{"compound": "ordered AgAlTe1.5S0.5", "space_group": "C2", "system": "missing Al atom (v_Al), in the growth regime where the defect forms most readily", "method": "ML-r2SCAN+rVV10 with HSE06 band edges", "remark": "further charges may be stable", "midgap formation energy [eV]": 1.7}
{"compound": "ordered Ge0.125Si0.875", "space_group": "P-43m", "system": "Ag interstitial (Ag_i)", "method": "an ML model of the study of a defect (r2SCAN, against HSE06's band edges)", "remark": "further charges may be stable", "ΔEf of the defect at midgap under optimal growth conditions for its formation [eV]": 2.4}
{"compound": "AgHgBr3", "space_group": "P21/m", "system": "interstitial H", "method": "an ML model of the study of a defect (r2SCAN, against HSE06's band edges)", "remark": "further charges may be stable", "ΔEf of the defect at midgap under optimal growth conditions for its formation [eV]": 1.1}
{"compound": "As8S9", "space_group": "P2/c", "system": "H interstitial (H_i)", "method": "an ML model of the study of a defect (r2SCAN+rVV10, against HSE06's band edges)", "remark": "further charges may be stable", "ΔEf of the defect at midgap under optimal growth conditions for its formation [eV]": 1.4}
{"compound": "Pb3Bi2Yb4O15", "space_group": "Fdd2", "system": "substitutional Au impurity at the Pb site (Au_Pb), in the growth regime where the defect forms most readily", "method": "ML-r2SCAN with HSE06 band edges", "remark": "further charges may be stable", "midgap formation energy [eV]": 1.1}
{"compound": "BaGaNa2S4", "space_group": "Pc", "system": "substitutional Pd impurity at the Ba site (Pd_Ba), in the growth regime where the defect forms most readily", "method": "ML-r2SCAN+rVV10 with HSE06 band edges", "remark": "further charges may be stable", "midgap formation energy [eV]": 1.5}
{"compound": "In7AlP8", "space_group": "F-43m", "system": "Hg on In's site, in the growth that favours it most", "method": "ML-r2SCAN+rVV10 with HSE06 band edges", "remark": "further charges may be stable", "midgap formation energy [eV]": 0.6}
{"compound": "CsAsTeO6", "space_group": "P312", "system": "substitutional Al impurity at the Te site (Al_Te), in the growth regime where the defect forms most readily", "method": "ML-r2SCAN with HSE06 band edges", "remark": "further charges may be stable", "midgap formation energy [eV]": 2.7}
{"compound": "Sc3AsO6", "space_group": "P21/m", "system": "Sc vacancy, in the growth that favours it most", "method": "ML-r2SCAN with HSE06 band edges", "remark": "further charges may be stable", "midgap formation energy [eV]": 0.3}
{"compound": "Rb4Th2P6Se18", "space_group": "P-1", "system": "substitutional Bi impurity at the Se site (Bi_Se), in the growth regime where the defect forms most readily", "method": "ML-r2SCAN+rVV10 with HSE06 band edges", "remark": "further charges may be stable", "midgap formation energy [eV]": 1.8}
{"compound": "GaB4As5", "space_group": "C2", "system": "H interstitial (H_i)", "method": "an ML model of the study of a defect (r2SCAN+rVV10, against HSE06's band edges)", "remark": "further charges may be stable", "ΔEf of the defect at midgap under optimal growth conditions for its formation [eV]": 2.1}
{"compound": "BaPbSi3O9", "space_group": "P-6c2", "system": "Hf on Si's site", "method": "an ML model of the study of a defect (r2SCAN+rVV10, against HSE06's band edges)", "remark": "further charges may be stable", "ΔEf of the defect at midgap under optimal growth conditions for its formation [eV]": 1.7}
{"compound": "CaIn2O4", "space_group": "P21/c", "system": "Mg on In's site, in the growth that favours it most", "method": "ML-r2SCAN with HSE06 band edges", "remark": "further charges may be stable", "midgap formation energy [eV]": 1.1}
{"compound": "In3PO4", "space_group": "P63", "system": "Mg on In's site, in the growth that favours it most", "method": "ML-r2SCAN with HSE06 band edges", "remark": "further charges may be stable", "midgap formation energy [eV]": 1.8}
{"compound": "Ta2Ba3O8", "space_group": "R-3m", "system": "O self-interstitial (O_i), in the growth regime where the defect forms most readily", "method": "ML-r2SCAN with HSE06 band edges", "remark": "further charges may be stable", "midgap formation energy [eV]": 1.2}
{"compound": "BeGeS3", "space_group": "C2/m", "system": "Be self-interstitial (Be_i), in the growth regime where the defect forms most readily", "method": "ML-r2SCAN+rVV10 with HSE06 band edges", "remark": "further charges may be stable", "midgap formation energy [eV]": 1.9}
{"compound": "MgC20N2F28", "space_group": "P-1", "system": "substitutional Ac impurity at the Mg site (Ac_Mg)", "method": "an ML model of the study of a defect (r2SCAN+rVV10, against HSE06's band edges)", "remark": "further charges may be stable", "ΔEf of the defect at midgap under optimal growth conditions for its formation [eV]": 2.7}
{"compound": "Pd3As2S8", "space_group": "P-3m1", "system": "missing S atom (v_S), in the growth regime where the defect forms most readily", "method": "ML-r2SCAN+rVV10 with HSE06 band edges", "remark": "further charges may be stable", "midgap formation energy [eV]": 0.7}
{"compound": "GaAl3O6", "space_group": "R-3", "system": "interstitial F", "method": "an ML model of the study of a defect (r2SCAN, against HSE06's band edges)", "remark": "further charges may be stable", "ΔEf of the defect at midgap under optimal growth conditions for its formation [eV]": 4.8}
{"compound": "Zn2WO4", "space_group": "C2/c", "system": "As on O's site, in the growth that favours it most", "method": "ML-r2SCAN with HSE06 band edges", "remark": "further charges may be stable", "midgap formation energy [eV]": 2.0}
{"compound": "AlAgSi2S6", "space_group": "Fdd2", "system": "substitutional F impurity at the S site (F_S), in the growth regime where the defect forms most readily", "method": "ML-r2SCAN with HSE06 band edges", "remark": "further charges may be stable", "midgap formation energy [eV]": 1.6}
{"compound": "RuTe2", "space_group": "Pnnm", "system": "Si on Te's site, in the growth that favours it most", "method": "ML-r2SCAN with HSE06 band edges", "remark": "further charges may be stable", "midgap formation energy [eV]": 1.7}
{"compound": "Mg5SeS4", "space_group": "I4/mmm", "system": "C on Se's site, in the growth that favours it most", "method": "ML-r2SCAN with HSE06 band edges", "remark": "further charges may be stable", "midgap formation energy [eV]": 2.5}
{"compound": "ordered Mg0.25Cd0.25Zn0.5S", "space_group": "I-42m", "system": "missing Cd atom (v_Cd), in the growth regime where the defect forms most readily", "method": "ML-r2SCAN+rVV10 with HSE06 band edges", "remark": "further charges may be stable", "midgap formation energy [eV]": 1.8}
{"compound": "CdCu2GeTe3S", "space_group": "Cm", "system": "substitutional Sb impurity at the S site (Sb_S), in the growth regime where the defect forms most readily", "method": "ML-r2SCAN+rVV10 with HSE06 band edges", "remark": "further charges may be stable", "midgap formation energy [eV]": 1.1}
{"compound": "TaTe2Cl6", "space_group": "P-1", "system": "interstitial H", "method": "an ML model of the study of a defect (r2SCAN+rVV10, against HSE06's band edges)", "remark": "further charges may be stable", "ΔEf of the defect at midgap under optimal growth conditions for its formation [eV]": 0.8}
{"compound": "ordered Ba2PtHf0.5Ti0.5O6", "space_group": "P-3m1", "system": "substitutional K impurity at the Ba site (K_Ba)", "method": "an ML model of the study of a defect (r2SCAN+rVV10, against HSE06's band edges, with one trapped carrier's self-interaction removed)", "remark": "further charges may be stable", "ΔEf of the defect at midgap under optimal growth conditions for its formation [eV]": -0.4}
{"compound": "AlSc3Mg2S8", "space_group": "R-3m", "system": "P interstitial (P_i), in the growth regime where the defect forms most readily", "method": "ML-r2SCAN with HSE06 band edges", "remark": "further charges may be stable", "midgap formation energy [eV]": 2.2}
{"compound": "ZnSnO3", "space_group": "R3c", "system": "Te on Sn's site, in the growth that favours it most", "method": "ML-r2SCAN with HSE06 band edges", "remark": "further charges may be stable", "midgap formation energy [eV]": -0.4}
{"compound": "ordered Al0.5Ga0.5As0.5P0.5", "space_group": "P42/m", "system": "Cu interstitial (Cu_i)", "method": "an ML model of the study of a defect (r2SCAN, against HSE06's band edges)", "remark": "further charges may be stable", "ΔEf of the defect at midgap under optimal growth conditions for its formation [eV]": 1.1}
{"compound": "ZnInGaO4", "space_group": "Cmcm", "system": "Sc on Zn's site, in the growth that favours it most", "method": "ML-r2SCAN with HSE06 band edges", "remark": "further charges may be stable", "midgap formation energy [eV]": -0.5}
{"compound": "ordered Cd0.5Mg0.5Te", "space_group": "P3m1", "system": "missing Cd atom (v_Cd), in the growth regime where the defect forms most readily", "method": "ML-r2SCAN+rVV10 with HSE06 band edges", "remark": "further charges may be stable", "midgap formation energy [eV]": 1.3}